Formula & Symmetry & Functional & Remark & Highest Γ-point phonon frequency [cm^-1] \\
\hline
BaCeN$_{2}$ & Cm, No. 8 & ML-r²SCAN & without LO-TO splitting & 489 \\